A fitted model's guesses for possibly hypothetical materials (not calculations)

aluminum iron oxide (Al₂Fe₄O₉) (space group #59) by ML-hybrid DFT (HSE06) -> electronic contribution to the dielectric constant 4.46